Estimates from a network trained on simulations (not simulated directly):

We ran ML-r2SCAN on CuSr2O3 [Immm] and found that its ε∞ is 5.07.